Formula & Space group & Case & Theory & Remark & Result \\
\hline
KAlSe2 & C2 & - & ML-r²SCAN+rVV10 & - & electron band mass 0.3 m_0 \\
GdO(OH) & P21/m & (001)-oriented surface, from the bulk band edges & ML-r2SCAN meta-GGA & - & valence band maximum below the vacuum level 4.7 eV \\
CaBi2Te4 & I-42d & - & ML-r2SCAN meta-GGA & - & compression modulus 27 GPa \\
GaO(OH) & Aea2 & - & ML-HSE06, on the structure from r²SCAN+U & - & ε∞ 3.1 \\
Th7UMn16 & Pmma & - & ML-r²SCAN+rVV10 & - & estimated energy band gap 0.0 eV \\
Ba2HfS4 (001) (I4/mmm) deposited on SnS2 (0001) (P-3m1) & - & - & ML-r²SCAN+rVV10 & this method failed a lab check & ideal work of separation (W_sep) 0.3 J/m^2 \\
TaRh3 on Si(110) & - & - & ML-r²SCAN with HSE06 band edges & this method failed a lab check & n-SBH 0.6 eV \\
ZrB12 (111) (Fm-3m) on a BaMg2Sb2 (0001) (P-3m1) substrate & - & - & ML-r²SCAN+rVV10 with HSE06 band edges & this method failed a lab check & n-SBH 0.5 eV \\
a-Zr52Si8P9S31 (at.%) & - & - & ML-r²SCAN+rVV10 & a learned potential made the glass & energy of formation -1.3 eV/atom \\
SrH2 & P63/mmc & - & ML-r2SCAN meta-GGA & - & formation energy per atom -0.6 eV/atom \\
NbZr2Ga3 & Cmmm & - & ML-r2SCAN meta-GGA & - & estimated energy band gap 0.0 eV \\
Co2AgTe & P-3m1 & neutral Te-site vacancy (VTe), tellurium-rich environment & ML-r2SCAN meta-GGA & - & defect formation energy 1.8 eV \\
In (101)/Sr-terminated SrZrO3 (010) stack & - & - & ML-r²SCAN+rVV10 with HSE06 band edges & - & n-SBH 1.6 eV \\
a-Si0.95Zr0.05O0.396N1.07 & - & - & ML-r²SCAN+rVV10 & a learned potential made the glass & energy of formation -1.5 eV/atom \\
a-Fe75Co13B12 (at.%) & - & - & ML-r2SCAN meta-GGA & a learned potential made the glass; the modulus is about 15% above a fully relaxed glass's & Young's modulus 160 GPa \\
C6H6Li2O6 & C2/m & - & ML-r²SCAN+rVV10 & - & estimated energy band gap 3.3 eV \\
CdMnBr4 & C2/m & - & ML-r²SCAN+rVV10 & - & estimated energy band gap 2.7 eV \\
PrIr2Ga(011) & Pnma & - & ML-r2SCAN meta-GGA & - & surface energy 1.4 J/m^2 \\
Ca3NiTa2O9 & P-3m1 & - & ML-r²SCAN+U & - & average linear thermal expansivity at T = 300 K 10 ppm/°C \\
BiAgPtS3 & P212121 & Ag-site vacancy (VAg) & ML-r²SCAN with HSE06 band edges & further charges may be stable & (0/-) acceptor level above the valence band 0.0 eV \\
SrZn2As2 (10-11) (P-3m1) covered by KDyS2 (0001) (R-3m) & - & - & ML-r²SCAN+rVV10 with HSE06 band edges & 4f levels left out & VBO (KDyS2 relative to SrZn2As2) -0.4 eV \\
a-Si44Sb20Te23Se13 (at.%) & - & - & ML-r²SCAN+rVV10 & a learned potential made the glass & Young's modulus 35 GPa \\
LaMg (110) (Pm-3m) deposited on BaAl2O4 (0001) (P6322) & - & - & ML-r²SCAN+rVV10 & this method failed a lab check & ideal work of separation (W_sep) 1.9 J/m^2 \\
V2W(101) & I4/mmm & - & ML-r2SCAN meta-GGA & - & work function Φ 3.9 eV \\